Sr4Te3Se (P2/c) by ML-r2SCAN + spin-orbit coupling => VB spin splitting 0.00 meV
TaPd9Ga2 (P4/mmm) by ML-DFT-r2SCAN => volume 14.8 Å³ per atom
NbAlRu5Rh5 (Cmmm) by ML-DFT-r2SCAN => reflectance at 550 nm 71.4 %
TiMnSi (Cm) by ML-DFT-r2SCAN => vib. free energy (200 K) 36.9 meV/atom